Output of a DFT surrogate for real and hypothetical materials (not first-principles results).

ML-DFT-r2SCAN run on Ag2Al2GeS6 (C2/m), at 300 K finished: coherence contribution to lattice thermal conductivity in percent = 7.2
ML-r2SCAN+U run on CoTeF6 (R-3), at 300 K finished: coherence contribution to lattice thermal conductivity in percent = 16.0
ML-r2SCAN+U run on La2CoMnO6 (P63/mmc, No. 194), temperature: 300 K finished: coherence contribution to lattice thermal conductivity in percent = 16.4
ML-DFT-r2SCAN run on PbBi2Ta2O9 (Cmc21, No. 36), temperature: 300 K finished: coherence contribution to lattice thermal conductivity in percent = 46.4